## HfTe$_{3}$ (001) deposited on cubic HfO$_{2}$ (111)
ML-r2SCAN+rVV10 with HSE06 band edges results
remark: this method failed a lab check
electron barrier: 2.99 eV